MgF2(110)–Pb(111) interface by ML-r2SCAN+rVV10 with HSE06 band edges => electron barrier 2.3 eV